Compound & Space group & Theory & Refractive index extrapolated to infinite wavelength \\
\hline
RbCsAsF$_5$ & Cmcm, No. 63 & ML-r²SCAN shifted to the HSE06 gap & 1.528 \\
GaLaO$_2$ & P6$_3$/mmc, No. 194 & ML-r²SCAN+rVV10 shifted to the HSE06 gap & 2.41 \\
AgScSrO$_2$S & Cmcm, No. 63 & ML-r²SCAN shifted to the HSE06 gap & 2.26 \\
RbTlI$_4$O$_{12}$ & C2, No. 5 & ML-r²SCAN shifted to the HSE06 gap & 1.98 \\